{"formula": "Ti4Co6NiIr11Rh4", "sg": "P-1", "xc": "ML-r²SCAN", "plasma frequency [eV]": 2.96}
{"formula": "MgAg4Zn3", "sg": "Im-3m, no. 229", "xc": "ML-r²SCAN", "plasma frequency [eV]": 8.79}